# Properties predicted by machine learning for known or invented materials (not first-principles results)

Compound  Theory  Remark  n-SBH [eV]
1L PdS2 on an Ag(100) electrode  ML-r2SCAN+rVV10 with HSE06 band edges  this method failed a lab check  0.4
monolayer h-BN on Nb(110)  ML-r2SCAN+rVV10 with HSE06 band edges  this method failed a lab check  1.9
1L h-BN on a Re(0001) electrode  ML-r2SCAN+rVV10 with HSE06 band edges  this method failed a lab check  2.2
monolayer InSe on Mo(111)  ML-r2SCAN+rVV10 with HSE06 band edges  this method failed a lab check  1.0
1L Sb2Te3 on a Ru(11-20) electrode  ML-r2SCAN+rVV10 with HSE06 band edges  this method failed a lab check  -0.1
monolayer h-BN on CoSi2(111)  ML-r2SCAN+rVV10 with HSE06 band edges  this method failed a lab check  3.8
1L PtS2 on a Zn(10-10) electrode  ML-r2SCAN+rVV10 with HSE06 band edges  this method failed a lab check  0.8
monolayer α-In2Se3 (octahedral In down) on Os(10-10)  ML-r2SCAN+rVV10 with HSE06 band edges  this method failed a lab check  0.0
1L BiOBr on a Sn(100) electrode  ML-r2SCAN+rVV10 with HSE06 band edges  this method failed a lab check  -0.3
1L SnS on a Re(0001) electrode  ML-r2SCAN+rVV10 with HSE06 band edges  this method failed a lab check  0.9
1L PtSe2 on a PdBi2 electrode  ML-r2SCAN+rVV10 with HSE06 band edges  this method failed a lab check  0.6
monolayer TiS3 on PdTe2  ML-r2SCAN+rVV10 with HSE06 band edges  this method failed a lab check  0.3
1L MoS2 on an In(101) electrode  ML-r2SCAN+rVV10 with HSE06 band edges  this method failed a lab check  0.2
1L WS2 on an AuIn2(111) electrode  ML-r2SCAN+rVV10 with HSE06 band edges  this method failed a lab check  0.6
monolayer MoSi2N4 on TiS2  ML-r2SCAN+rVV10 with HSE06 band edges  this method failed a lab check  1.9
1L BiOBr on a Ru(10-11) electrode  ML-r2SCAN+rVV10 with HSE06 band edges  this method failed a lab check  -0.5
1L SnO on a Pd(100) electrode  ML-r2SCAN+rVV10 with HSE06 band edges  this method failed a lab check  2.1
1L ZrSe2 on an Au(100) electrode  ML-r2SCAN+rVV10 with HSE06 band edges  this method failed a lab check  0.3
1L phosphorene on a Pt(110) electrode  ML-r2SCAN+rVV10 with HSE06 band edges  this method failed a lab check  0.4
1L GaTe on a NiSi2(111) electrode  ML-r2SCAN+rVV10 with HSE06 band edges  this method failed a lab check  0.9
1L arsenene on a Sn(100) electrode  ML-r2SCAN+rVV10 with HSE06 band edges  this method failed a lab check  0.7
1L ZrS3 on a Ni(111) electrode  ML-r2SCAN+rVV10 with HSE06 band edges  this method failed a lab check  0.3
monolayer PtTe2 on In(101)  ML-r2SCAN+rVV10 with HSE06 band edges  this method failed a lab check  0.6
monolayer TiS3 on AuAl2(111)  ML-r2SCAN+rVV10 with HSE06 band edges  this method failed a lab check  0.1
1L α-In2Se3 (octahedral In down) on an AuAl2(111) electrode  ML-r2SCAN+rVV10 with HSE06 band edges  this method failed a lab check  -0.4
1L WSe2 on a Ru(0001) electrode  ML-r2SCAN+rVV10 with HSE06 band edges  this method failed a lab check  0.8
monolayer ZrNCl on Zn(0001)  ML-r2SCAN+rVV10 with HSE06 band edges  this method failed a lab check  0.2
monolayer PbI2 on TaC(100)  ML-r2SCAN+rVV10 with HSE06 band edges  this method failed a lab check  -0.5
monolayer phosphorene on Hf(0001)  ML-r2SCAN+rVV10 with HSE06 band edges  this method failed a lab check  0.8
1L HfS2 on a Cr(110) electrode  ML-r2SCAN+rVV10 with HSE06 band edges  this method failed a lab check  0.5
1L PdSe2 on a PtTe electrode  ML-r2SCAN+rVV10 with HSE06 band edges  this method failed a lab check  1.1
monolayer TiS3 on Ru(10-11)  ML-r2SCAN+rVV10 with HSE06 band edges  this method failed a lab check  0.0